Rough figures, taken from calculations and perturbed at random.

For a system consisting of monoclinic Lu2WO6(100) deposited on orthorhombic MoO3(100), the approximate r2SCAN+rVV10 work per unit area to separate the interface into two free surfaces is about 0.4 J/m^2.
Within approximate r2SCAN+rVV10, the work per unit area to separate the interface into two free surfaces for rhombohedral KHoS2(10-14) deposited on tetragonal CdZnTe2(112) [zincblende (110)] comes to about 0.67 J/m^2.
If you need the work per unit area to separate the interface into two free surfaces for rhombohedral Bi2GeTe4(0001) deposited on cubic LaN(100), approximate r2SCAN+rVV10 gives about 0.36 J/m^2.
The table lists the approximate r2SCAN+rVV10 reversible work per unit area to separate the interface into two free surfaces for Pd(111) on YVO4(100) (zircon structure) (remark: this method failed a lab check: a work of adhesion's change between two substrates) as 0.52 J/m^2.
Approximate r2SCAN+rVV10 | ScPO4(100) covered by Pt(111) (remark: this method failed a lab check: a work of adhesion's change between two substrates) | reversible work per unit area to separate the interface into two free surfaces | about 0.78 J/m^2
